{"compound": "BaNi2S2 (barium nickel sulfide)", "space_group": "I41/amd", "method": "ML-r2SCAN shifted to the HSE06 gap", "refractive index at a wavelength of 589 nm": 3.12}
{"compound": "Sc20Zn8BiAs3 (scandium zinc bismuth arsenide)", "space_group": "Fmm2", "method": "ML-r2SCAN", "SOC-corrected formation energy [eV/atom]": -0.54}
{"compound": "SbRh3O5", "space_group": "P63/mmc", "method": "ML-r2SCAN", "average volume per atom [Å³/atom]": 12.3}
{"compound": "fcc Au(111)/rhombohedral ZnPtF6(01-12) interface", "method": "ML-r2SCAN+rVV10", "shortest film–substrate distance [Å]": 2.52}
{"compound": "Ag5Zn7", "space_group": "C2/m", "method": "ML-r2SCAN", "electrical resistivity times electron mean free path (ρ·λ) for transport along the best axis [×10⁻¹⁶ Ω m²]": 9.9}
{"compound": "P3N5", "space_group": "Cmcm", "method": "ML-r2SCAN", "electron-polaron mass m_pol [m0]": 1.05}
{"compound": "Pd-Pt-Be compound PdPtBe", "space_group": "Cmcm", "method": "ML-r2SCAN", "volume-normalised absorption cross-section of a small spherical particle in water over 400–700 nm [μm²/μm³]": 19.3}
{"compound": "CaMoCuSi2 (calcium molybdenum copper silicide)", "space_group": "I-4m2", "method": "ML-r2SCAN", "transverse wave speed cT [km s⁻¹]": 3.50}